To the reader: each result here is what a machine-learned model estimates the named functional would give, not a calculation or measurement. Some random noise has been added.

For a system consisting of the Fe_i defect added to a complex of one vacancy and one Bi on adjoining lattice sites in Si (Fd-3m), the ML-predicted HSE06 interstitial trapping energy (energy before capture minus energy after, neutral charge states throughout) is 2.9 eV.
Note that the ML-predicted HSE06 defect-pair binding energy for one O atom in place of a host Si atom and one Zn atom in an interstitial position in adjacent positions in the SiGe, ordered as zinc blende (the real alloy is random) lattice (remark: all defects neutral) is about 2.9 eV.
Here the pairing energy (isolated neutral defects minus neutral pair, positive if bound) for the Sb_Si substitutional defect paired with Ca occupying one Ge site at nearest-neighbour distance in SiGe (F-43m) is given by ML-predicted HSE06 as about 2.1 eV.
Evaluating the interstitial-to-cluster binding energy for the defect in Si (Fd-3m) made by adding a single C interstitial to a vacant site bordered by three Sb in substitutional positions (remark: all defects neutral) with ML-predicted HSE06 gives 2.4 eV.
For the defect-defect binding energy of the 1NN complex of the F interstitial with interstitial B in Ge (remark: all defects neutral), ML-predicted HSE06 yields about 1.8 eV.
ML-predicted HSE06 puts the attachment energy (one extra neutral interstitial joining a neutral cluster, positive if bound) for the Ta_i defect bound to the Zn3V complex in silicon at 2.5 eV.
According to ML-predicted HSE06, the interstitial binding energy (relative to the existing neutral cluster and a distant neutral interstitial, positive if bound) for the complex formed when one Na atom in an interstitial position joins a monovacancy with one Si substituted in its first shell in Ge (Fd-3m) equals 1.65 eV.
The ML-predicted HSE06 prediction for the defect-pair binding energy of the first-neighbour pair formed by Ru on the Si sublattice and substitutional B in Si (remark: all defects neutral) is about 0.0 eV.
For reference, the ML-predicted HSE06 neutral-pair binding energy for SiGe (F-43m) with the C-on-Si substitution sitting right next to the H_i defect is 1.55 eV.
